SnAlNbNa$_3$O$_6$ (space group #5), (10$\bar{1}$) surface plane / ML-DFT-r2SCAN / ionization potential: 2.83 eV
glassy indium gallium tungsten oxide (In$_{0.53}$Ga$_{0.34}$W$_{0.13}$O$_{1.695}$) / ML-r²SCAN+rVV10 (remark: a learned potential made the glass) / ΔE$_{form}$: -1.93 eV/atom
PbRb$_2$Cl$_4$ (space group #11) / ML-r²SCAN+rVV10 / formation energy per atom: -1.92 eV/atom
β-Al$_{1.25}$In$_{0.25}$Ga$_{0.5}$O$_3$/β-(Al$_{0.25}$Ga$_{0.75}$)$_2$O$_3$ heterostructure, coherently strained to ($\bar{2}$01)-oriented β-AlIn$_{0.25}$Ga$_{0.75}$O$_3$ / an ML model of a dielectric-dependent hybrid + spin-orbit coupling (remark: this method failed a lab check) / band offset VBM(β-Al$_{1.25}$In$_{0.25}$Ga$_{0.5}$O$_3$) − VBM(β-Al$_{0.5}$Ga$_{1.5}$O$_3$): -0.08 eV